A fitted model's guesses for possibly hypothetical materials (not first-principles results):

Within ML-r2SCAN+rVV10, a-Mg0.51Si0.36Te0.13O1.49 (remark: a learned potential made the glass) is found to have a density of 3.4 g/cm^3.
Within ML-r2SCAN+rVV10, a-Y0.51Zr0.33Hf0.16O1.75 (remark: a learned potential made the glass) is found to have a density of 6.0 g/cm^3.
Within ML-r2SCAN+rVV10, amorphous silicon zirconium strontium aluminum oxynitride (Si0.31Zr0.24Sr0.24Al0.21O0.76N0.597) (remark: a learned potential made the glass) is found to have a density of 4.0 g/cm^3.
a-Si0.91La0.07Ta0.02Ox was studied in ML-r2SCAN+rVV10 (remark: a learned potential made the glass), where its density equals 2.6 g/cm^3.
Fe0.63B0.2Al0.17 metallic glass was studied in ML-r2SCAN (remark: a learned potential made the glass), where its density equals 6.4 g/cm^3.
Within ML-r2SCAN+rVV10, amorphous In56Ge22W22 oxide (remark: a learned potential made the glass) is found to have a density of 6.3 g/cm^3.
a-Hf0.31Si0.26Nb0.23Y0.2O2.02 was studied in ML-r2SCAN+rVV10 (remark: a learned potential made the glass), where its density equals 5.6 g/cm^3.
Within ML-r2SCAN+rVV10, a-Al0.59P0.23In0.18O1.73 (remark: a learned potential made the glass) is found to have a density of 3.7 g/cm^3.
Within ML-r2SCAN+rVV10, a-Hf0.78B0.22Ox (remark: a learned potential made the glass) is found to have a density of 8.2 g/cm^3.
Within ML-r2SCAN, amorphous Co68Ga19Fe13 (remark: a learned potential made the glass) is found to have a density of 8.6 g/cm^3.
a-Hf0.48Ta0.35Ti0.17O2.17 was studied in ML-r2SCAN+rVV10 (remark: a learned potential made the glass), where its density equals 8.0 g/cm^3.
amorphous Si87Mo13 oxide was studied in ML-r2SCAN+rVV10 (remark: a learned potential made the glass), where its density equals 2.6 g/cm^3.
melt-quenched amorphous 60Ga₂O₃·40SiO₂ was studied in ML-r2SCAN+rVV10 (remark: a learned potential made the glass), where its density equals 4.3 g/cm^3.
Within ML-r2SCAN+rVV10, amorphous Hf72N14Ta14 oxide (remark: a learned potential made the glass) is found to have a density of 8.6 g/cm^3.
Within ML-r2SCAN+rVV10, a-Se0.47S0.47Ta0.06 (remark: a learned potential made the glass) is found to have a density of 3.4 g/cm^3.
a-Sn0.53Al0.32Ga0.15O1.77 was studied in ML-r2SCAN+rVV10 (remark: a learned potential made the glass), where its density equals 5.6 g/cm^3.
Within ML-r2SCAN+rVV10, a-Si0.74B0.14Al0.12O1.87 (remark: a learned potential made the glass) is found to have a density of 2.2 g/cm^3.
Fe0.52Co0.26Nb0.22 metallic glass was studied in ML-r2SCAN (remark: a learned potential made the glass), where its density equals 8.3 g/cm^3.
Within ML-r2SCAN+rVV10, amorphous B77Al23 oxide (remark: a learned potential made the glass) is found to have a density of 2.1 g/cm^3.
Within ML-r2SCAN, Fe0.91P0.07W0.02 metallic glass (remark: a learned potential made the glass) is found to have a density of 7.8 g/cm^3.
a-Y0.68Sc0.32Ox was studied in ML-r2SCAN+rVV10 (remark: a learned potential made the glass), where its density equals 4.8 g/cm^3.
Within ML-r2SCAN+rVV10, a-Zn0.58Sn0.34Al0.08O1.38 (remark: a learned potential made the glass) is found to have a density of 5.9 g/cm^3.
a-In0.78Ti0.22Ox was studied in ML-r2SCAN+rVV10 (remark: a learned potential made the glass), where its density equals 6.3 g/cm^3.
Within ML-r2SCAN+rVV10, amorphous silicon zirconium oxynitride (Si0.85Zr0.15O1.24N0.507) (remark: a learned potential made the glass) is found to have a density of 3.0 g/cm^3.